# Output of a DFT surrogate for materials that may not exist

Zn5InPt4 in P4/mmm
functional: ML-DFT-r2SCAN
minimum unscreened ħω_p over polarizations: 5.98 eV

HgSbP in P3m1
functional: ML-r2SCAN+rVV10
minimum unscreened ħω_p over polarizations: 5.04 eV

In3NbMg4 in P-1
functional: ML-DFT-r2SCAN
minimum unscreened ħω_p over polarizations: 2.98 eV

Pd2MgCa in Pmmn
functional: ML-DFT-r2SCAN
minimum unscreened ħω_p over polarizations: 4.42 eV